Estimates for ideal, clean interfaces

ML-estimated r²SCAN+rVV10 run on P-3m1 SrMg2As2(0001) on Fm-3m K2S(111) finished: work per unit area to separate the interface into two free surfaces = 0.46 J m-2
ML-estimated r²SCAN+rVV10 run on tetragonal zirconia (001) covered by tetragonal chromium dioxide (100) (remark: this method failed a lab check: work of separation) finished: work per unit area to separate the interface into two free surfaces = 2.05 J m-2